Rough figures, taken from calculations and perturbed at random

compound, space group, system, theory, remark, result
wurtzite GaN, P63mc, V_N vacancy paired with interstitial hydrogen, approximate HSE06, the atom fills the vacancy, "complex binding energy, v_N(+1) + H_i(+1) → v_N–H_i(+2) 0.75 eV"
zircon-type HfSiO4, -, Al_Si-Y_Hf pair, approximate HSE06, the host may rearrange around Al_Si–Y_Hf(+1), depth of the +1/-1 level below the CBM 6.63 eV
BeO, P63mc, "Ti on Be moving with a neighbouring V_Be in charge state 0, wurtzite", approximate r2SCAN, -, migration barrier (within the (0 0 1) plane) 2.12 eV
Cu2O, Pn-3m, nearest-neighbor pair of N at an O site and substitutional Mg on the Cu sublattice, approximate HSE06, Mg_Cu–N_O(0) has rearranged away from the named sites; the host may rearrange around Mg_Cu(-1), complex binding energy with E_F at the conduction band's bottom 0.31 eV
o-HfO2, Pca21, substitutional Ta on the Hf sublattice, approximate HSE06, -, ε(0/-1) referenced to the valence band edge 4.86 eV
litharge-type SnO, -, complex of an Y atom occupying a Sn site and a H_i interstitial, approximate HSE06, -, equilibrium binding energy at mid-gap 0.79 eV
sinoite (Si2N2O), -, complex of substitutional Al on the Si sublattice and a missing N atom, approximate HSE06, Al_Si–v_N can rearrange into a lower defect; v_N can rearrange into a lower defect, binding energy of the pair in charge state -2 -0.11 eV
alpha-quartz SiO2, -, substitutional Ge on the Si site paired with Ga occupying one Si site at nearest-neighbour distance, approximate HSE06, -, energy gain upon Ga_Si(+1) + Ge_Si(0) → Ga_Si–Ge_Si(+1) -0.08 eV